ML estimates for real and hypothetical materials (not first-principles results).

ML-r2SCAN with HSE06 band edges run on triclinic MgGeO₃ in P-1, point defect V_O, growth conditions giving the lowest defect formation energy (remark: further charges may be stable) finished: ΔHf (EF = E_VBM + Eg/2) = 0.85 eV
ML-HSE06 run on PbZn2Ti4O12 in I4/mmm finished: ΔEf = -2.41 eV/atom
ML-r2SCAN+rVV10 run on amorphous La42Hf35Al14Zr9 oxide (remark: a learned potential made the glass) finished: Young's modulus of elasticity = 107 GPa
ML-r²SCAN run on rhombohedral nickel gallium antimonide (NiGaSb) in R-3m finished: B0 = 88 GPa
ML-r2SCAN+rVV10 with HSE06 band edges run on Pb(001) on Cu2O(111) (cuprite structure) finished: electron barrier height = 0.91 eV
ML-r²SCAN run on orthorhombic intermetallic Fe₂TcIn in Cmcm finished: ΔEf = 0.15 eV/atom
ML-r²SCAN run on hexagonal rhodium silicide (Rh₅Si₃) in P6₃/mcm, Si and Rh on each other's sites, charge: 0 finished: energy required to interchange two atoms on nearby lattice sites = 2.69 eV
ML-r²SCAN run on Co with V in solid solution (650 K) finished: Gibbs free energy of grain boundary segregation = -0.18 eV
ML-DD-RSH-CAM with spin-orbit coupling run on monoclinic Rb₄Te₃S₃ in P2₁ finished: predicted bandgap = 2.07 eV
ML-r²SCAN run on orthorhombic Bi₇Ag₁₈S₂F₄₃ in Pmn2₁, temp. 300 K finished: lattice thermal conductivity κl in the absence of isotopic disorder = 0.43 W/m·K
ML-r²SCAN run on trigonal CaGeGa₂Al₂ in P-3m1 finished: B0 = 59 GPa
ML-r2SCAN+rVV10 run on a-(ZrO₂)₀.₈₈₉(Ta₂O₅)₀.₁₁₁ (remark: a learned potential made the glass) finished: ρ = 6.13 g/cc